Learned estimates of DFT results for possibly hypothetical materials (not simulated directly):

ML-r2SCAN run on Al4Lu (space group R-3m), (0001) slab finished: r2SCAN Ead(OH) = -1.19 eV